At the ML model of a dielectric-dependent hybrid+SOC level, the β-Al0.75Ga1.25O3/β-AlGaO3 heterojunction, strained to β-Al0.75In0.25GaO3 (−201) (remark: this method failed a lab check) shows a hole barrier from the first layer into the second of 0.07 eV.
According to ML-r2SCAN meta-GGA, Ca2Mg3Ag (Pmm2, no. 25) has an energy of formation of -0.13 eV per atom.
At the ML-r2SCAN meta-GGA level, Bi3Al5S12 (Cc) shows an energy of formation of -0.93 eV per atom.
According to ML-r2SCAN meta-GGA, BaPo(10-10) surface (P63/mmc, no. 194) has an ionization potential of 4.48 eV.
At the ML model of a dielectric-dependent hybrid+SOC level, the AgNbO3/SrTiO3 heterojunction, strained to K0.5Ag0.5Ta0.75Sb0.25O3 (001) (remark: this method failed a lab check) shows a hole barrier from the first layer into the second of 0.49 eV.
According to ML-r2SCAN meta-GGA, the (010) surface of V5C2 (P-1) has a work function of 3.57 eV.
According to ML-r2SCAN+U, WP3O9 (Cc, no. 9) (remark: without LO-TO splitting) has a top optical phonon of 1346 cm⁻¹.
At the ML-r2SCAN with HSE06 band edges level, V(O) in SmAl3O6 (P-1, no. 2) (at the allowed chemical potentials that minimize its formation energy) (remark: further charges may be stable) shows a formation energy with Fermi level in mid gap of 0.21 eV.
At the ML-r2SCAN+rVV10 with HSE06 band edges level, Ni(As) in As2Te3 (C2/m, no. 12) (remark: further charges may be stable) shows a transition level above valence band (+1/0) of 0.18 eV.
At the ML-r2SCAN meta-GGA level, Zr57Si43 glass (remark: a learned potential made the glass) shows a density of 5.59 g/cm³.
At the ML-r2SCAN meta-GGA level, CdIn4As4S (R3m, no. 160) (T = 300 K) shows an isotopically pure lattice thermal conductivity of 13.8 W/(m K).
According to ML-r2SCAN with HSE06 band edges, PtBi2 on GaN(10-10) (remark: this method failed a lab check) has an electron barrier of 1.30 eV.
According to ML-r2SCAN+rVV10, RuIn3Al8Sb12(101) surface (P1, no. 1) has a surface energy of 0.75 J/m².
According to ML-HSE06 hybrid DFT, Rb4Si5O12 (P1, no. 1) has an estimated band gap of 5.97 eV.
At the ML-r2SCAN meta-GGA level, Y3Pt4Si6(10-2) surface (P21/m, no. 11) shows a surface energy of 1.45 J/m².
At the ML-rev-vdW-DF2 level, Ni2N (I41/amd) shows an estimated band gap of 0.00 eV.